Wherever a method is named below, the value is a machine-learned estimate of what it would give, not a calculation or measurement. Some random noise has been added.

The ML-estimated r2SCAN relaxed interfacial work of separation for a film of Co(0001) on N-ended MoN(11-20) (δ-MoN structure) with 1/3 ML of O at the interface (remark: not checked against measurements) is 0.9 J/m².
Based on ML-estimated r2SCAN+rVV10, the relaxed work of adhesion for MoB(112) (α-MoB structure) coated with AgMg(110), with C impurities at 1.3e15 cm⁻² at the boundary (remark: this method has passed no lab check, and failed one on pairs that react) is estimated at about 2.06 J/m².
When Ag(111) deposited over F at a coverage of 2/3 ML on tetragonal zirconia-type HfO2(101) (remark: not checked against measurements) is treated with ML-estimated r2SCAN, the relaxed work of adhesion is about 1.15 J/m².
The relaxed adhesion energy (work per area to split the interface, minimized over which surface keeps the impurity) that ML-estimated r2SCAN assigns to Pd(001) deposited over O at 2/3 monolayer coverage on VB(101) (CrB structure) (remark: not checked against measurements) is about 0.51 J/m².
ML-estimated r2SCAN | Hf(0001) bonded to CoSi(001) (FeSi structure) with 6.3 atoms/nm² of F in between (remark: not checked against measurements) | separation energy per unit area (after relaxation, impurity kept on the side that minimizes the energy) | 1.80 J/m2
For a system consisting of Cu(001)/rock salt-type ZrC(110) with 0.46 ML of B between film and substrate (remark: this method has passed no lab check, and failed one on pairs that react), the ML-estimated r2SCAN+rVV10 relaxed work of separation is 2.6 J/m2.
In ML-estimated r2SCAN, the interfacial work of separation associated with a film of Sb(0001) on monazite-type LaPO4(010) with 1.2e15 atoms/cm² of O at the interface (remark: not checked against measurements) is 0.1 J/m².
Note that the ML-estimated r2SCAN+rVV10 impurity-modified work of separation for the In(101)/Al2O3(0001) (corundum structure) boundary decorated with an amount of N equivalent to 1.17 ML (remark: this method failed a lab check: a work of adhesion's change between two substrates) is 1.2 J/m2.
Within the ML-estimated r2SCAN approximation, the interfacial work of separation (both surfaces relaxed, impurity retained by the one that binds it more strongly) for a film of Mo(110) on orthorhombic perovskite-type LaScO3(010) with 1.4e15 N atoms per square centimetre at the interface (remark: not checked against measurements) takes the value 0.64 J/m².
ML-estimated r2SCAN | the Pb(001)/MnP-type NiSi(111) stack with Ti at a dose of 1.4e15 cm^-2 between the layers (remark: not checked against measurements) | work of separation (relaxed, with the impurity staying on whichever surface gives the lower energy) | about 2.21 J/m2
We consider Al3Sc(111) deposited over H at a dose of 3.5e14 cm^-2 on TaN(001) (rock salt structure) (remark: not checked against measurements), for which the ML-estimated r2SCAN relaxed work of separation is 1.41 J/m².
